Machine-learning estimates, not calculations

ML-predicted r2SCAN+rVV10 run on rock-salt NbN(100)/Ca2ZnN2(001) (remark: this method failed a lab check: work of separation) finished: interfacial work of separation = 1.39 J/m^2
ML-predicted r2SCAN+rVV10 run on Im-3m W(111) on Pm-3m MgAu(100) finished: interfacial work of separation = 3.29 J/m^2
ML-predicted r2SCAN+rVV10 run on CuGaS2(101)/BaNiF6(11-20) finished: interfacial work of separation = 0.66 J/m^2
ML-predicted r2SCAN+rVV10 run on Pm-3m MgAu(111) on Pm-3m NbIr3(100) finished: interfacial work of separation = 3.45 J/m^2
ML-predicted r2SCAN+rVV10 run on Ni(001) deposited on CaMoO4(001) (remark: this method failed a lab check: a work of adhesion's change between two substrates) finished: interfacial work of separation = 1.31 J/m^2
ML-predicted r2SCAN+rVV10 run on TaSb2(001)/Ta5Si3(211) finished: interfacial work of separation = 3.59 J/m^2
ML-predicted r2SCAN+rVV10 run on MoP(10-10)/LaNi2(100) finished: interfacial work of separation = 3.36 J/m^2
ML-predicted r2SCAN+rVV10 run on V6Si5(110)/ZrW2(111) finished: interfacial work of separation = 5.3 J/m^2
ML-predicted r2SCAN+rVV10 run on TaB(001)/Zr3Al3C5(0001) finished: interfacial work of separation = 3.26 J/m^2
ML-predicted r2SCAN+rVV10 run on Hf5Ge3(10-10)/SrTiO3(110) (remark: this method failed a lab check: work of separation) finished: interfacial work of separation = 2.71 J/m^2
ML-predicted r2SCAN+rVV10 run on TaB2(10-11)/Ta2Ni(110) finished: interfacial work of separation = 4.91 J/m^2
ML-predicted r2SCAN+rVV10 run on TiAl(101)/AlGa3N4(010) [wurtzite (11-20)] (remark: this method failed a lab check: work of separation) finished: interfacial work of separation = 2.64 J/m^2
ML-predicted r2SCAN+rVV10 run on CaSO4(100)/KN3(100) finished: interfacial work of separation = 0.77 J/m^2
ML-predicted r2SCAN+rVV10 run on Rh(111) deposited on CaTiO3(001) (remark: this method failed a lab check: a work of adhesion's change between two substrates) finished: interfacial work of separation = 1.29 J/m^2
ML-predicted r2SCAN+rVV10 run on TiH2(101)/HfRu(100) finished: interfacial work of separation = 3.56 J/m^2
ML-predicted r2SCAN+rVV10 run on Sc3InN(100)/Pd2B(010) finished: interfacial work of separation = 3.05 J/m^2
ML-predicted r2SCAN+rVV10 run on TaNi2(001)/TiN(100) finished: interfacial work of separation = 3.61 J/m^2
ML-predicted r2SCAN+rVV10 run on Re(10-10)/CdF2(110) (remark: this method failed a lab check: work of separation) finished: interfacial work of separation = 1.64 J/m^2
ML-predicted r2SCAN+rVV10 run on CuSe2(010)/Rb2PtS2(001) (remark: this method failed a lab check: work of separation) finished: interfacial work of separation = 0.4 J/m^2
ML-predicted r2SCAN+rVV10 run on PtTe2(0001)/SrPd5(0001) finished: interfacial work of separation = 1.95 J/m^2
ML-predicted r2SCAN+rVV10 run on Pd7Se4(100)/TaON(100) (remark: this method failed a lab check: work of separation) finished: interfacial work of separation = 1.07 J/m^2
ML-predicted r2SCAN+rVV10 run on Ni3P(100)/Sc2Si2O7(010) (remark: this method failed a lab check: work of separation) finished: interfacial work of separation = 1.17 J/m^2
ML-predicted r2SCAN+rVV10 run on Sr2Nb5O9(001)/BaSnO3(100) (remark: this method failed a lab check: work of separation) finished: interfacial work of separation = 3.37 J/m^2
ML-predicted r2SCAN+rVV10 run on Fe3Al2Si4(010)/Co2FeAl(110) finished: interfacial work of separation = 3.43 J/m^2